Neither calculated nor measured, every value below is a machine-learned model's estimate of what the named method would find. Some random noise has been added.

The estimated HSE06 value of the complex binding energy (sum of the two neutral formation energies minus that of the neutral pair) for a pair of adjacent defects in zinc-blende ZnSe comprising the Se monovacancy and a single N atom replacing Se is about 2.6 eV.
The film-substrate work of separation (including relaxation, with the impurity remaining on the surface where it is more stable) that estimated r2SCAN+rVV10 assigns to the interface between Au(111) and WO3(001) (monoclinic tungsten trioxide structure) containing 9.2 atoms/nm² of H (remark: this method failed a lab check: a work of adhesion's change between two substrates) is 0.7 J/m2.
The interfacial segregation energy obtained with estimated r2SCAN for an extra C atom between lattice sites where VNi2 meets Ge(001) (remark: an idealized interface) is about -3.7 eV.
For Co occupying one Si site adjacent to the Mo interstitial in ZrSiO4, the pair stabilization energy (energy saved by combining two neutral defects into a neutral complex) at the estimated HSE06 level of theory is 6.5 eV.
Next is the S interstitial at the interface that Ge(111) forms with CoSi2 (remark: an idealized interface), where estimated r2SCAN puts the minimum segregation energy (interface minus semiconductor interior, at the most favourable site) at -1.4 eV.
Going by estimated HSE06, the incremental binding energy (separate cluster and interstitial minus the combined complex, all neutral) for the defect in germanium made by adding the Pt_i defect to a complex of one vacancy and three Ga on adjoining lattice sites should be 3.9 eV.
